Machine-learning estimates, not calculations

Formula & Symmetry & Case & Theory & Remark & Result \\
\hline
zinc-blende InP & F-43m & 1NN complex of Mg on the In sublattice with a single Na atom replacing In & ML-estimated HSE06 & shallow levels aren't counted & transition level above valence band (-2/-3) 0.83 eV \\
zinc-blende GaAs & F-43m & In on Ga's site next to interstitial vanadium (V, which isn't a vacancy) & surrogate HSE06 & shallow levels aren't counted & double donor level (2+/+) above E$_{v}$ 0.41 eV \\
bixbyite In2O3 & - & Ga on the In sublattice as a nearest neighbour of the In vacancy & ML-predicted HSE06 & shallow levels aren't counted & +1/0 level relative to the VBM 0.94 eV \\
C & Fd-3m & nearest-neighbour configuration of the C_i defect and the Zn_C substitutional defect & ML-HSE06 & shallow levels aren't counted & transition level above valence band (+2/+1) 1.49 eV \\
diamond cubic Si & Fd-3m & extra, interstitial chromium atom paired with an extra, interstitial sodium atom & ML-HSE06 & shallow levels aren't counted & (+2/+1) level measured from the valence band maximum 0.66 eV \\
wurtzite ZnO & - & As_O-Cu_Zn pair & ML-HSE06 & shallow levels aren't counted & thermodynamic charge transition level (+2/+1) from the valence band 0.57 eV \\
orthorhombic Si2N2O & - & La_Si substitution next to the O vacancy & ML-predicted HSE06 & shallow levels aren't counted & thermodynamic charge transition level (+1/-1) from the valence band 2.94 eV \\
bulk hexagonal BN & - & Ga on N's site next to N on B's site & ML-HSE06 & shallow levels aren't counted & transition level above valence band (+2/+1) 0.76 eV \\
4H-SiC & - & As on C's site next to Pd on Si's site & ML-HSE06 & shallow levels aren't counted & 0/-1 level relative to the VBM 1.88 eV \\
rutile GeO2 & - & Li at a Ge site next to Ta replacing a Ge atom & estimated HSE06 & shallow levels aren't counted & 0/-1 level relative to the VBM 1.02 eV \\
rutile SnO2 & P42/mnm & nearest-neighbor pair of a Fe interstitial and Li replacing a Sn atom & estimated HSE06 & shallow levels aren't counted & E(0/-1) − E_VBM 1.69 eV \\
hexagonal La2O3 & P-3m1 & Cl_O substitution next to a Zr atom occupying a La site & ML-estimated HSE06 & shallow levels aren't counted & location of ε(-1/-2) above the valence band edge 5.12 eV \\
α-quartz SiO2 & P3221 & nearest-neighbor pair of an extra, interstitial sodium atom and a lithium interstitial & estimated HSE06 & shallow levels aren't counted & transition level above valence band (+2/0) 5.12 eV \\
wurtzite BeO & P63mc & Ni_Be substitutional defect directly beside Mo on the Be sublattice & estimated HSE06 & shallow levels aren't counted & ε(-2/-3) − E_V 8.83 eV \\
monoclinic ZrO2 & P21/c & substitutional W on the Zr sublattice paired with interstitial Ni & estimated HSE06 & shallow levels aren't counted & position of the +1/0 level above the VBM 3.53 eV \\
fluorite CaF2 & - & substitutional Si on the Ca site and a single H interstitial side by side & ML-estimated HSE06 & shallow levels aren't counted & location of ε(+3/+1) above the valence band edge 4.15 eV \\
m-HfO$_2$ & - & complex formed by vanadium at an interstitial site and Na at an interstitial site & ML-predicted HSE06 & shallow levels aren't counted & (0/-1) level relative to the valence band maximum 5.32 eV \\
In0.5Ga0.5As, with In and Ga in alternate (001) planes (the real alloy is mostly random) & - & Hf_Ga-S_As pair & surrogate HSE06 & shallow levels aren't counted & +2/0 level relative to the VBM 0.49 eV \\
zinc-blende AlAs & F-43m & Ag atom occupying an Al site next to an extra, interstitial F atom & estimated HSE06 & shallow levels aren't counted & energy of the +1/0 transition above the valence band top 0.22 eV \\
rutile (TiO2) & - & complex of chlorine in place of one oxygen atom and a nitrogen atom occupying an oxygen site & estimated HSE06 & shallow levels aren't counted & thermodynamic charge transition level (+6/+5) from the valence band 1.48 eV \\
α-SnO & - & N replacing an O atom beside substitutional C on the O sublattice & ML-HSE06 & shallow levels aren't counted & ε(+4/+3) above the valence band maximum 0.03 eV \\
α-Al2O3 & - & nearest-neighbour configuration of a single Y atom replacing Al and Li occupying one Al site & estimated HSE06 & shallow levels aren't counted & thermodynamic charge transition level (+1/0) from the valence band 0.83 eV \\
hafnon, HfSiO4 & - & Ti on Hf's site next to interstitial Cl & ML-HSE06 & shallow levels aren't counted & energy of the +2/+1 transition above the valence band top 0.59 eV \\
MgO & Fm-3m & Co_i-Cr_i pair & ML-predicted HSE06 & shallow levels aren't counted & thermodynamic +6/+5 level above the valence band 0.24 eV \\